ML-DFT-r2SCAN gives Al6GaO18Zn7 (R-3) an elastic constant C11 of 314 GPa.

ML-DFT-r2SCAN gives AlOsZn2 (P6_3/mmc) an elastic constant C11 of 267 GPa.

ML-DFT-r2SCAN predicts that Fe3HfY2 (P4/mmm) has an elastic constant C11 of 131 GPa.

ML-DFT-r2SCAN predicts that Ge3O6Sb (R-3) has an elastic constant C11 of 102 GPa.

ML-r2SCAN+rVV10 predicts that C2H10InN (C2/c) has an elastic constant C11 of 15 GPa.

ML-DFT-r2SCAN predicts that Ca2GaMg2 (C2/c) has an elastic constant C11 of 60 GPa.

ML-DFT-r2SCAN predicts that ordered SnTe0.5Se0.5 (Pmc2_1) has an elastic constant C11 of 57 GPa.

ML-DFT-r2SCAN predicts that F6RbRh (R-3) has an elastic constant C11 of 32 GPa.